| Compound | Symmetry | Method | ε<sub>s</sub> |
|---|---|---|---|
| Zn<sub>3</sub>Ni<sub>6</sub>PdW<sub>6</sub>O<sub>29</sub> | P2<sub>1</sub>, #4 | ML-r²SCAN+U and HSE06 | 14.3 |
| BiSe<sub>2</sub> (bismuth diselenide) | C2/m, #12 | ML-r²SCAN and r²SCAN+rVV10 | 49.2 |
| ZrO(SeO<sub>3</sub>) | Pnma, #62 | ML-r2SCAN | 12.7 |
| CaCdSnO<sub>4</sub> | Imma, #74 | ML-r2SCAN | 9.7 |
| CdAlPS | I4/mmm, #139 | ML-r2SCAN | 9.8 |
| KZn2BO3Cl2 | #155 | ML-r2SCAN | 4.83 |
| Ag2HfGeO5 | P41 | ML-r2SCAN | 15.3 |
| Ba4Sb2Te | Pnma | ML-r²SCAN and r²SCAN+rVV10 | 17.0 |
| Mg<sub>2</sub>PdGeO<sub>6</sub> | R3, #146 | ML-r2SCAN | 12.0 |
| Sc<sub>2</sub>SiO<sub>5</sub> (scandium oxyorthosilicate) | I4<sub>1</sub>/amd, #141 | ML-r2SCAN | 12.7 |
| ZrV2CO5 | P-1 | ML-r2SCAN | 19.8 |
| AuInMoS<sub>4</sub> | P1, #1 | ML-r2SCAN | 12.4 |